Surrogate-model predictions

{"formula": "orthorhombic V6Si5(011)/tetragonal NbIr(100) stack", "xc": "surrogate r2SCAN+rVV10", "work of separation [J/m²]": 4.62}
{"formula": "P6/mmm TaB2(10-12) on I4/mmm La2O2Te(103)", "xc": "surrogate r2SCAN+rVV10", "remark": "this method failed a lab check: work of separation", "work of separation [J/m²]": 1.64}
{"formula": "I4/mcm TiSb2(112) on I4/mmm NbPd3(101)", "xc": "surrogate r2SCAN+rVV10", "work of separation [J/m²]": 3.31}
{"formula": "tetragonal NbGa3(001)/orthorhombic V2C(110) stack", "xc": "surrogate r2SCAN+rVV10", "work of separation [J/m²]": 4.03}
{"formula": "tetragonal Ti5Se4(100)/hexagonal LaZn5(11-21) stack", "xc": "surrogate r2SCAN+rVV10", "work of separation [J/m²]": 1.19}
{"formula": "orthorhombic Bi2SiO5(100)/cubic AlP(100) stack", "xc": "surrogate r2SCAN+rVV10", "work of separation [J/m²]": 2.92}
{"formula": "cubic VRh3(100)/rhombohedral RbLaO2(10-14) stack", "xc": "surrogate r2SCAN+rVV10", "remark": "this method failed a lab check: work of separation", "work of separation [J/m²]": 1.59}
{"formula": "rhombohedral YOF(0001)/rhombohedral TlErS2(0001) stack", "xc": "surrogate r2SCAN+rVV10", "work of separation [J/m²]": 0.21}
{"formula": "orthorhombic Hf3AlN(001)/cubic BAs(110) stack", "xc": "surrogate r2SCAN+rVV10", "remark": "this method failed a lab check: work of separation", "work of separation [J/m²]": 2.36}
{"formula": "cubic Co2MnAl(111)/cubic BeTe(111)A stack", "xc": "surrogate r2SCAN+rVV10", "remark": "this method failed a lab check: work of separation", "work of separation [J/m²]": 2.37}
{"formula": "cubic Mo(111)/cubic TbMg(100) stack", "xc": "surrogate r2SCAN+rVV10", "work of separation [J/m²]": 3.31}
{"formula": "Ga(010) on top of WO3(−101)", "xc": "surrogate r2SCAN+rVV10", "remark": "this method failed a lab check: a work of adhesion's change between two substrates", "work of separation [J/m²]": 0.89}
{"formula": "Fm-3m Pb(111) on F-43m CdSe(110)", "xc": "surrogate r2SCAN+rVV10", "remark": "this method failed a lab check: work of separation", "work of separation [J/m²]": 0.5}
{"formula": "Fm-3m Co2MnGa(100) on Cmmm Ta5B6(010)", "xc": "surrogate r2SCAN+rVV10", "work of separation [J/m²]": 5.53}
{"formula": "cubic ZrN(100)/orthorhombic BaI2(100) stack", "xc": "surrogate r2SCAN+rVV10", "remark": "this method failed a lab check: work of separation", "work of separation [J/m²]": 0.49}
{"formula": "cubic C(111)/trigonal BaMg2As2(10-11) stack", "xc": "surrogate r2SCAN+rVV10", "work of separation [J/m²]": 1.3}